Properties predicted by machine learning for known or invented materials

[ML-r²SCAN] CaP6N12H4 (Fmm2): hole effective mass = 4 m_0
[ML-r²SCAN+rVV10] As1 Ge13 H13 O3 (No. 2): hole effective mass = 1.5 m_0
[ML-r²SCAN+rVV10] C7H10AsN3O3Se (No. 143): hole effective mass = 6 m_0
[ML-r²SCAN+U+rVV10] Cl3 Cs1 Mg1 (No. 166): hole effective mass = 3.2 m_0
[ML-r²SCAN] S4 Sn1 Sr2 (No. 11): hole effective mass = 0.9 m_0
[ML-r²SCAN+U] Mo1 O8 Pd3 (No. 166): hole effective mass = 4 m_0
[ML-r²SCAN] Ca1 H8 Mg2 Os1 (No. 131): hole effective mass = 2.8 m_0
[ML-r²SCAN] Ba1 O7 Pa2 Rb2 (No. 139): hole effective mass = 2.0 m_0
[ML-r²SCAN] Fe1 I1 O6 Pb1 (No. 149): hole effective mass = 1.3 m_0
[ML-r²SCAN+rVV10, averaged at 300 K] mullite-type Bi2Ga4O9: mean hole effective mass mh* = 4 m_0
[ML-r²SCAN+rVV10] Bi1 K3 S6 Y2 (No. 12): hole effective mass = 1.8 m_0
[ML-r²SCAN] Au1 La1 Sc2 Te6 (No. 36): hole effective mass = 0.5 m_0
[ML-r²SCAN+rVV10] CdC10N2H8Br2 (Cmmm): hole effective mass = 1.8 m_0
[ML-r²SCAN] Ce1 Na3 Np2 S6 (No. 160): hole effective mass = 6 m_0
[an ML model of a calculation of effective masses (r²SCAN on HSE06's structure, without spin-orbit coupling)] O48 Pb15 Te1 Ti16 (No. 10): mean hole effective mass mh* = 2.2 m_0
[ML-r²SCAN] Am1 H8 K1 N4 (No. 15): hole effective mass = 11 m_0
[ML-r²SCAN+rVV10] Br5 Cs1 Li1 Y1 (No. 159): hole effective mass = 4 m_0
[ML-r²SCAN+rVV10] F1 Hg1 O4 Tc1 (No. 12): hole effective mass = 2.9 m_0
[ML-r²SCAN] Hf1 Na2 O6 Te1 (No. 14): hole effective mass = 4 m_0
[ML-r²SCAN+rVV10] C14H18Br2N2 (P-1): hole effective mass = 6 m_0
[ML-r²SCAN+U] F6 W1 Zn1 (No. 15): hole effective mass = 15 m_0
[ML-r²SCAN] B5 O12 Y3 (No. 217): hole effective mass = 7 m_0
[ML-r²SCAN+U+rVV10] Cu2 Fe1 Ga3 O8 (No. 12): hole effective mass = 3 m_0
[ML-r²SCAN+rVV10] Br3 In1 Tl1 (No. 14): hole effective mass = 2.0 m_0
[ML-HSE06 with spin-orbit coupling where it matters, averaged at 300 K, over all directions] As4 Os1 P4 Ru1 (No. 14): HSE06 mean hole effective mass mh* = 0.6 m_0
[ML-r²SCAN] Ba3 Nb32 O56 V1 (No. 1): hole effective mass = 11 m_0
[ML-r²SCAN] Al3 Ca4 O10 Sm1 (No. 8): hole effective mass = 2.2 m_0
[ML-r²SCAN] Ag2 In2 S6 Sn1 (No. 12): hole effective mass = 0.6 m_0
[ML-r²SCAN+U+rVV10] InMo3O7Cl (P21/c): hole effective mass = 4 m_0
[ML-r²SCAN+rVV10] Co1 K6 Se4 (No. 186): hole effective mass = 17 m_0
[ML-r²SCAN+rVV10] H6 Mo1 O10 Sn2 Ti4 (No. 2): hole effective mass = 4 m_0
[ML-r²SCAN] Co1 Mg2 O6 Ta1 (No. 146): hole effective mass = 7 m_0